Formula; Symmetry; Functional; Result
tetragonal Na4SiO4; P-42_1c; ML-r2SCAN; hole mass 15 m0
monoclinic Cu12Zn6SnSi5Te12S12; C2; ML-r2SCAN, without spin-orbit coupling, averaged at 300 K, over all directions; ⟨m_h*⟩ 0.7 m0
orthorhombic CsTaP2O6(P2O7); P2_12_12_1; ML-r2SCAN; hole mass 20 m0
monoclinic Tl3La2SbS6; C2/m; ML-r2SCAN+rVV10; hole mass 0.7 m0
hurlbutite (CaBe2(PO4)2); -; ML-r2SCAN; hole mass 11 m0
Eu2GeS4; P21; ML-r2SCAN; hole mass 26 m0
V2Mo2WO14; C2; ML-r2SCAN, without spin-orbit coupling, averaged at 300 K, over all directions; ⟨m_h*⟩ 4 m0
monoclinic In2S5; Cc; ML-r2SCAN+rVV10; hole mass 2.1 m0
orthorhombic CaTi2SnO6; Pmn2_1; ML-r2SCAN; hole mass 1.1 m0
tetragonal CdAl4P4S; I-4; ML-r2SCAN+rVV10; hole mass 0.9 m0
tetragonal Rb2CaMgSb2; P-4m2; ML-r2SCAN+rVV10; hole mass 1.8 m0
monoclinic KLiSrF4; P2_1/m; ML-r2SCAN+rVV10; hole mass 5 m0
trigonal InCrF3; P-3; ML-r2SCAN+U+rVV10; hole mass 1.4 m0
orthorhombic Al2Ge7Te9Se4; Pmmn; ML-r2SCAN; hole mass 0.7 m0
Ag2PbSnI6; R3; ML-r2SCAN+rVV10; hole mass 0.9 m0
trigonal CaPb2Br6; P3m1; ML-r2SCAN+rVV10; hole mass 1.9 m0
monoclinic Li8Al5VCr3O17; P2/m; ML-r2SCAN+U; hole mass 11 m0
HgZnNiF6; P-31c; ML-r2SCAN+U; hole mass 5 m0
rhombohedral Zr6CBr12; R-3; ML-r2SCAN+rVV10; hole mass 2.4 m0
orthorhombic Ca5MgAlP5; Ibam; ML-r2SCAN; hole mass 0.8 m0
monoclinic CsNaCa3Mg2As4; Pm; ML-r2SCAN+rVV10; hole mass 0.7 m0
ZrAsH11C6NO5; P-1; ML-r2SCAN+rVV10; hole mass 8 m0
orthorhombic La2Cu2O5; Pna2_1; ML-r2SCAN+U; hole mass 10 m0
C18H18O2; P-1; ML-r2SCAN+rVV10; hole mass 7 m0
Ba6Mn5O13; P-4; ML-r2SCAN; hole mass 14 m0
monoclinic Rb3ScI6; C2/c; ML-r2SCAN+rVV10; hole mass 3 m0
tetragonal Yb2Cu3(SO3)4Cl4; P4/nmm; ML-r2SCAN+rVV10; hole mass 10 m0
orthorhombic Rb2PaBr6; Immm; ML-r2SCAN+U+rVV10; hole mass 29 m0
orthorhombic Ca2CdTe3; Pnma; ML-r2SCAN; hole mass 0.8 m0
monoclinic TlNiCl3; C2; ML-r2SCAN+U+rVV10; hole mass 2.6 m0
trigonal B20H38C9O7; P-31c; ML-r2SCAN+rVV10; hole mass 14 m0
monoclinic Rb2S5; C2/m; ML-r2SCAN+rVV10; hole mass 1.6 m0